Predictions of a model fitted to DFT for possibly hypothetical materials (not first-principles results).

We ran ML-r2SCAN+rVV10, from the Fermi surface on Cr3Mo2 (space group No. 164) and found that its direction-averaged plasma frequency is 3.80 eV.
When Ca8Ir2Ag (space group No. 8) is calculated with ML-r2SCAN, the plasma frequency ωp is 2.22 eV.